LiMgP (F-43m) / ML-r²SCAN / highest LO frequency of the IR-active modes: 431 cm^-1
Zr4Ta6V15Ge5 (P6_3/mmc) / ML-r²SCAN / vibrational Helmholtz free energy at 298 K: -11 meV atom⁻¹
LaHf5Rh6 (Cmmm) / ML-r²SCAN / LSPR quality factor −ε′/ε″ (λ = 633 nm): 0.2
MgHg (Fd-3m) / ML-r²SCAN / ε_2 at 3 eV excluding the intraband (Drude) term: 7.4
BaRaHoBiO6 (P2) / ML-r²SCAN (remark: 4f levels left out) / r2SCAN band gap without spin-orbit coupling: 2.4 eV
Zr3Ni3PdP4 (Pm) / ML-r²SCAN / sound velocity v_T (shear mode): 3.4 km s⁻¹
MgPdZnAl2 (P4/nmm) / ML-r²SCAN / optical reflectivity R at 550 nm: 70 %
Co8B (P4/mbm) / ML-r²SCAN / log-log slope of magnetic moment versus volume: 0.6
WPtSb (P-62m), V_Sb×, Sb-rich growth conditions / ML-r²SCAN / ΔM_net: 0.0 μ_B
HfCo5B2 (I-4) / ML-r²SCAN / interband ε_2 averaged over 800–2500 nm: 50
B(NO3)3 (P21/c) / ML-r²SCAN+rVV10 / energy separation between the two highest valence bands: 0.00 eV
Zn5Fe4Sn (P4/mmm) / ML-r²SCAN / Fermi velocity v_F (rms): 4.7 ×10⁵ m/s
melt-quenched amorphous 71.6Lu2O3–16.5HfO2–6.4B2O3–5.5Bi2O3 (mol%) / ML-r²SCAN+rVV10 (remark: a learned potential made the glass) / mean nearest-neighbour bond distance: 2.20 Å
Sr5Sb3 (P6_3/mcm) / ML-r²SCAN+rVV10 / estimated energy gap including spin-orbit interaction: 0.0 eV
CrMnP2 (P2_1/m) / ML-r²SCAN / Curie–Weiss θ: -270 K
RbNaCuSb2 (C2/m) / ML-r²SCAN / first (lowest) plasmon energy: 10 eV
Ba8Hf3Ge5O24 (I41/a) / ML-r²SCAN / magnetization M: 0.00 μB per atom
SrScAgS3 (C2/m) / ML-r²SCAN+rVV10 / effective hole mass for density of states calculations: 0.8 m₀
Ni3Pd4Ir (C2/m) / ML-r²SCAN / ω_p,max: 5.0 eV
O6H16Cl4Cu2Ge2 (P-1) / ML-r²SCAN+rVV10 / stiffness coefficient c44: 11 GPa
Pt2AlPd5 (Pbam) / ML-r²SCAN / ε_2 at 3 eV excluding the intraband (Drude) term: 11
Ta2Os3Pt3Rh8 (R3m) / ML-r²SCAN / optical reflectivity R at 450 nm: 65 %
PbI6O11 (Cc) / ML-r²SCAN+U / stiffness coefficient c66: 17 GPa
LaPt2Ge (Cmcm) / ML-r²SCAN / bulk resistivity × electron mean free path: 17 ×10⁻¹⁶ Ω m²
Ca6Be3Ga3Ge3P5 (P21/m) / ML-r²SCAN shifted to the HSE06 gap / refractive index at 589 nm: 4.2
LaLi3S3 (R-3) / ML-r²SCAN / hole–LO-phonon Fröhlich coupling α_h: 2.7
Sr2Li3NbSe6 (Pmn2_1) / ML-r²SCAN+rVV10 / estimated minimum direct band gap with spin-orbit coupling: 1.5 eV
Ba3Au2Sb9 (Immm) / ML-r²SCAN / hyperbolic bandwidth: 0.00 eV
C8H7NO3S (P21/m) / ML-r²SCAN+rVV10 shifted to the HSE06 gap / n_c(589 nm): 1.8
Pd13Te3 (Fd-3m) / ML-r²SCAN / ε_2 at 1 eV excluding the intraband (Drude) term: 38
MnFe3In4O12 (Pmma) / ML-r²SCAN+U+rVV10 shifted to the HSE06 gap / birefringence at a wavelength of 589 nm: 0.10
VH2 (111) deposited on BP (110) / ML-r²SCAN+rVV10 / interfacial dipole energy: -0.7 eV